Estimates, from a fitted model

For each compound: ML-estimated band gap energy [eV]; ML-estimated enthalpy of formation [eV atom⁻¹]; ML-estimated volume per atom [Å³ per atom]
Be2Sn3As4O15 3.89 -1.81 13.5
Sr$_{0.2}$Ba$_{2.8}$Ag$_2$Sn$_2$S$_8$ 2.31 -1.28 26
K2ScH3C2O7 5.00 -1.93 12.3
Mg$_{0.4}$Mn$_{0.6}$GeN$_2$ 2.72 -0.56 11.9
La$_2$CoPO$_6$ 2.49 -3.06 12.2
La$_{0.01}$Bi$_{1.99}$S$_3$ 1.24 -0.31 25
Ba2.96O9Sn2Sr0.04Ti 3.60 -2.87 13.6
K$_{1.7}$Na$_{0.3}$Hg$_3$S$_4$ 2.33 -0.66 26
Mg$_2$Te$_3$H$_8$N$_2$O$_{12}$ 4.28 -1.25 11.0
Ba0.95K0.05Zn2P2 0.69 -0.79 22
K5HfP3 1.40 -0.69 31
EuP2BiO8 2.93 -2.66 12.7
Na2SrSn0.9Ge0.1S4 3.19 -1.37 24
Li2PbTeO6 2.90 -1.52 11.4
K$_3$Eu$_{0.98}$Ce$_{0.02}$P$_2$O$_8$ 3.22 -2.84 14.5
Dy$_3$Al$_{0.3}$Sc$_{1.7}$S$_7$ 2.13 -2.26 21